Estimates, from a fitted model

For each compound: ML-estimated shear modulus [GPa]; ML-estimated highest phonon frequency [cm⁻¹]
Sc3Ge3N2 | 77 513
ScZnSb2Pt2 | 41 223
Ba0.59Zn0.41F2 | 30 474
CuTiO3 | 51 778
Mg0.08Al2Zn0.703Cd0.037Fe0.18O4 (space group No. 227) | 100 799
Mn3Sb2 | 25 210
LaAl0.1Ni4.9 (space group No. 191) | 60 302
Ti0.1Hf0.9C0.82 | 170 662
Li3AlSiN | 50 653
YGeTe3 | 15 274
NaGa2CuCl9 | 6.5 438
NdZn3As3 | 38 234
CaNd2Al2O7 | 110 747
Lu2MgAl2O7 | 100 803
AlLiO8Si3 | 44 1192
SrAl2Ga2O7 | 42 903
AlCRh2 | 90 571
Pt0.92O0.08 | 66 279
SnGa0.6Al1.4 | 25 277
Ca2La2O5 | 56 588
Cd2Ge (space group No. 225) | 25 138
In0.3Ge0.7 | 24 210
AsH3 | 4.3 2794
Ni2Pt | 80 263